Please note that all values here are machine-learned estimates of the indicated method's results, not actual calculations or measurements. Some random noise has been added.

The ML-predicted HSE06 hybrid DFT binding energy of the complex (> 0 is attractive) for neutral pair from neutral constituents for a vacancy of Si next to Ru on N's site in Si2N2O (Cmc21) is about 7.0 eV.
For a defect pair of Pt incorporated on the Cd sublattice and an O interstitial (Pt_Cd–Oᵢ) in cadmium(II) telluride, ML-predicted HSE06 hybrid DFT gives the binding energy (positive if they attract) (between neutral defects) as about 1.0 eV.
Modelling silicon-I containing interstitial Na attached to a vacancy whose nearest neighbours include three As (remark: all defects neutral) with ML-predicted HSE06 hybrid DFT, one finds that the interstitial trapping energy is about 2.45 eV.
Result for a pair made of a tungsten interstitial defect and a substitutional chromium impurity in diamond cubic Si, ML-predicted HSE06 hybrid DFT level, pair binding energy (energy cost of separating the pair) for neutral pair from neutral constituents: 2.46 eV.
Estimated work of separation (relaxed, with the impurity staying on whichever surface gives the lower energy) for Pt(111) in contact with IrO2(110) across an interface containing 3.8e14 atoms/cm² of F (remark: not checked against measurements) (ML-predicted r2SCAN meta-GGA): 0.87 J m⁻².
ML-predicted r2SCAN+rVV10 puts the interfacial work of separation (both surfaces relaxed, impurity retained by the one that binds it more strongly) for the CoAl(110)/Hf-ended HfB2(0001) junction incorporating 4.7 H atoms per square nanometre (remark: this method has passed no lab check, and failed one on pairs that react) at about 3.5 J m⁻².
